# Values estimated by a neural network for real and hypothetical materials

PbZn26S27 [F-43m], temperature: 300; ML-r2SCAN meta-GGA; mean lattice thermal conductivity with one isotope of each element at 300 K by the Boltzmann equation in r2SCAN 11.4 W/(m K)
La0.5Bi0.5ScO3/BaZrO3 heterojunction (substrate: Ba0.5Pb0.5ZrO3(001)); an ML model of a dielectric-dependent hybrid with spin–orbit coupling (remark: this method failed a lab check); electron barrier from the first layer into the second 0.56 eV
Mn3Ga [Fm-3m]; ML-rev-vdW-DF2; energy of formation 0.01 eV per atom
amorphous germanium-silicon-sulfur (14 at.% Ge, 8 at.% Si and 78 at.% S); ML-r2SCAN+D3 (remark: a learned potential made the glass); predicted gap without tail states 2.51 eV
FeCo3Ge4 [Im-3m], (411)-oriented surface; ML-RPBE; adsorption energy of N by RPBE 0.52 eV
InP0.4375Sb0.5625/In0.1875Al0.8125As0.3125Sb0.6875 on GaSb(001); ML-HSE06 with spin–orbit coupling (remark: this method failed a lab check); electron barrier from the first layer into the second 0.82 eV
ZnMgS (Zn fraction 0.375)/GeSn (Sn fraction 0.09375) heterojunction (substrate: GaP(110)); ML-HSE06 with spin–orbit coupling (remark: this method failed a lab check); hole barrier from the first layer into the second -2.49 eV
Sc3InN(100)/monoclinic BiVO4(11-1) junction; ML-r2SCAN+rVV10 (remark: this method failed a lab check); work of separation 2.90 J/m²